Estimates from a network trained on simulations for real and hypothetical materials (not calculations).

compound  method  remark  result
interface of Ga$_{0.125}$Al$_{0.875}$Sb with Al$_{0.75}$In$_{0.25}$As, pseudomorphic on GaSb(110)  ML-HSE06 + SOC  this method failed a lab check  conduction-band edge of In$_{0.25}$Al$_{0.75}$As above that of Al$_{0.875}$Ga$_{0.125}$Sb -0.69 eV
interface of GaP$_{0.1875}$As$_{0.8125}$ with Ge, pseudomorphic on GaAs(001)  ML-HSE06 + SOC  this method failed a lab check  conduction-band edge of Ge above that of GaAs$_{0.8125}$P$_{0.1875}$ -0.10 eV
In0.0625Al0.9375As0.5625P0.4375/Al0.375Ga0.625As on AlAs(110)  ML-HSE06 + SOC  this method failed a lab check  conduction-band edge of Al$_{0.375}$Ga$_{0.625}$As above that of In$_{0.0625}$Al$_{0.9375}$As$_{0.5625}$P$_{0.4375}$ 0.26 eV
GaSb/In0.875Al0.125P on In0.75Al0.25As(001)  ML-HSE06 + SOC  this method failed a lab check  conduction-band edge of In$_{0.875}$Al$_{0.125}$P above that of GaSb -0.39 eV
Ge0.875Sn0.125/Si0.46875Ge0.40625Sn0.125 on Si0.6875Ge0.3125(001)  ML-HSE06 + SOC  this method failed a lab check  conduction-band edge of Si$_{0.46875}$Ge$_{0.40625}$Sn$_{0.125}$ above that of Ge$_{0.875}$Sn$_{0.125}$ -0.14 eV
interface of In$_{0.9375}$Ga$_{0.0625}$As$_{0.5}$P$_{0.5}$ with Al$_{0.125}$Ga$_{0.875}$As$_{0.4375}$Sb$_{0.5625}$, pseudomorphic on InP(001)  ML-HSE06 + SOC  this method failed a lab check  conduction-band edge of Al$_{0.125}$Ga$_{0.875}$As$_{0.4375}$Sb$_{0.5625}$ above that of In$_{0.9375}$Ga$_{0.0625}$As$_{0.5}$P$_{0.5}$ 0.54 eV
Al0.25Ga0.75As/Al0.5625Ga0.4375P0.8125Sb0.1875 on In0.3125Ga0.6875P(001)  ML-HSE06 + SOC  this method failed a lab check  conduction-band edge of Al$_{0.5625}$Ga$_{0.4375}$P$_{0.8125}$Sb$_{0.1875}$ above that of Al$_{0.25}$Ga$_{0.75}$As -0.25 eV
In0.5Ga0.5As/GaAs0.75Sb0.25 on AlSb(001)  ML-HSE06 + SOC  this method failed a lab check  conduction-band edge of GaAs$_{0.75}$Sb$_{0.25}$ above that of In$_{0.5}$Ga$_{0.5}$As 0.16 eV